Learned estimates of DFT results for possibly hypothetical materials:

Te-Sb-Si glass (6 at.% Sb and 5 at.% Si, balance Te) was studied in ML-r2SCAN+D3 (remark: a learned potential made the glass), where its formation energy per atom equals 0.09 eV atom⁻¹.
Within ML-r2SCAN, amorphous Mo49P24Ti27 (remark: a learned potential made the glass) is found to have a formation energy per atom of -0.37 eV atom⁻¹.